Predictions of a model fitted to DFT

Within ML-r2SCAN, non-crystalline silicon aluminum oxynitride (Si<sub>0.52</sub>Al<sub>0.48</sub>O<sub>0.898</sub>N<sub>0.574</sub>) (remark: a learned potential made the glass) is found to have a ΔE<sub>f</sub> of -2.2 eV per atom. amorphous Si50Sc50 oxide was studied in ML-r2SCAN (remark: a learned potential made the glass), where its ΔE<sub>f</sub> equals -3.3 eV per atom. Within ML-r²SCAN+D3, amorphous Sb32Ge26As11Te23Se8 (remark: a learned potential made the glass) is found to have a ΔE<sub>f</sub> of 0.0 eV per atom. Within ML-r²SCAN+D3, non-crystalline Te<sub>0.55</sub>S<sub>0.24</sub>Ge<sub>0.21</sub> (remark: a learned potential made the glass) is found to have a ΔE<sub>f</sub> of 0.0 eV per atom.